Surrogate-model predictions

{"compound": "Pt3Sn(111)/AlN(10−10) stack", "method": "ML-estimated r2SCAN+rVV10", "remark": "this method failed its lab check", "ideal work of separation [J m⁻²]": 2.47}
{"compound": "CuAu(101) grown on TmNiSb(100)", "method": "ML-estimated r2SCAN+rVV10", "remark": "this method failed a lab check: work of separation", "ideal work of separation [J m⁻²]": 2.29}
{"compound": "Ni(100) grown on GaSb(110)", "method": "ML-estimated r2SCAN+rVV10", "remark": "this method failed a lab check: work of separation", "ideal work of separation [J m⁻²]": 2.47}
{"compound": "Co2Si(100) grown on BiGaO3(100)", "method": "ML-estimated r2SCAN+rVV10", "remark": "this method failed a lab check: work of separation", "ideal work of separation [J m⁻²]": 2.02}
{"compound": "R-3m B13C2(0001) on Ibam SiS2(100)", "method": "ML-estimated r2SCAN+rVV10", "remark": "this method failed a lab check: work of separation", "ideal work of separation [J m⁻²]": 1.17}
{"compound": "CoPt(100) grown on GeSe(001)", "method": "ML-estimated r2SCAN+rVV10", "remark": "this method failed a lab check: work of separation", "ideal work of separation [J m⁻²]": 2.51}
{"compound": "Sb(0001)/Ti-ended TiB2(0001) stack", "method": "ML-estimated r2SCAN+rVV10", "remark": "this method has passed no lab check, and failed one on pairs that react", "ideal work of separation [J m⁻²]": 2.48}
{"compound": "Pm-3m TiTc(111) on P63/mmc Ti3Al(0001)", "method": "ML-estimated r2SCAN+rVV10", "ideal work of separation [J m⁻²]": 4.76}